amorphous Al84Hf10Ga6 oxide by ML-r²SCAN+rVV10 (remark: a learned potential made the glass) -> Young's modulus 160 GPa
amorphous Zr₆₆C₃₄ (mass density 2.484 g cm⁻³) by ML-r²SCAN+rVV10 (remark: a learned potential made the glass) -> Young's modulus 143 GPa
amorphous B₂O₃-CaO-Al₂O₃ (molar ratio 35.9:62.1:2.1) by ML-r²SCAN+rVV10 (remark: a learned potential made the glass) -> Young's modulus 66 GPa
amorphous SrO-SnO₂-K₂O (molar ratio 55.4:31.6:13) by ML-r²SCAN+rVV10 (remark: a learned potential made the glass) -> Young's modulus 53 GPa
amorphous SnO₂-MgO-Sc₂O₃ (molar ratio 67.4:27.4:5.3) by ML-r²SCAN+rVV10 (remark: a learned potential made the glass) -> Young's modulus 130 GPa
amorphous Hf58Ni36Zr6 oxide by ML-r²SCAN+rVV10 (remark: a learned potential made the glass) -> Young's modulus 139 GPa
amorphous Te₄₉Ge₃₃As₁₈ by ML-r²SCAN+rVV10 (remark: a learned potential made the glass) -> Young's modulus 24.8 GPa
amorphous Bi₂O₃-Nb₂O₅-SiO₂ (molar ratio 52.7:29.1:18.2) by ML-r²SCAN+rVV10 (remark: a learned potential made the glass) -> Young's modulus 56 GPa